Surrogate-model predictions for materials that may not exist (not calculations).

crystal & space group & method & sound velocity vT (shear mode) [km/s] \\
\hline
Ga₄CdAl₅Ca & Amm2 & ML-r2SCAN & 2.1 \\
Zn₇Ag₂As₈I₆ & P2₁ & ML-r2SCAN+rVV10 & 1.8 \\